Task: estimate the ML-r²SCAN+rVV10 result for Ta (110)/RuB2 (210) (remark: this method failed a lab check).
Answer: ideal work of separation (W_sep) 4.8 J m-2

Q: What does an ML model of a dielectric-dependent hybrid + SOC give for the LaScO3/PbTiO3 interface, (001) orientation, at the in-plane lattice constant of SrTiO3 (remark: this method failed a lab check)?
A: The VBO (LaScO3 − PbTiO3) is -1.1 eV.

Q: What does ML-r²SCAN give for calcium cadmium neptunium oxide (CaCd2NpO6) in No. 146?
A: The static k value is 15.

Q: What does ML-r²SCAN+rVV10 give for Cd(0001) on TiSi2(111) (C49 structure) (remark: this method failed a lab check)?
A: The ideal work of separation (W_sep) is 1.1 J m-2.

Q: What does ML-r²SCAN with hybrid band edges give for amorphous Zr0.9Be0.1O1.9 on Si (remark: a learned potential made the glass; this method failed a lab check)?
A: The CBO (Zr0.9Be0.1O1.9 − Si) is 1.2 eV.

Q: What does ML-r²SCAN give for the (100) surface of LaAuIn3 in I4mm?
A: The work function Φ is 4.0 eV.

Q: What does ML-r²SCAN give for yttrium tantalum oxide (YTa3O6) in No. 182 (temperature: 300)?
A: The average lattice thermal conductivity κ_L at room temperature without isotope scattering (Boltzmann transport equation, r2SCAN) is 31 W m⁻¹ K⁻¹.

Q: What does an ML model of a dielectric-dependent hybrid + SOC give for β-Al1.25In0.25Ga0.5O3/β-Al1.25In0.5Ga0.25O3 on β-Al0.25In0.25Ga1.5O3(001) (remark: this method failed a lab check)?
A: The CBO (β-Al1.25In0.5Ga0.25O3 − β-Al1.25In0.25Ga0.5O3) is -0.2 eV.

Task: estimate the ML-HSE06 + SOC result for GaAs0.0625Sb0.9375/InAs0.75P0.25 on GaSb(110) (remark: this method failed a lab check).
Answer: VBO (GaAs0.0625Sb0.9375 − InAs0.75P0.25) 0.6 eV

Task: estimate the ML-DD-RSH-CAM result for a carbon-for-arsenic substitution in As1 P1 Sn1 Zn1 in No. 24 (remark: further charges may be stable).
Answer: acceptor ionization energy (0/-) 0.0 eV

Q: What does ML-r²SCAN give for amorphous SiO2/HfO2 with a mixed-oxide dipole layer (75% Be, 25% Pr) (remark: a learned potential made the glass; this method failed a lab check; the HfO2 is largely crystalline)?
A: The change in threshold voltage is -0.15 V.

Task: estimate the ML-r²SCAN result for CaGe(BO3)2 in R-3c.
Answer: electron effective mass m* 0.9 m0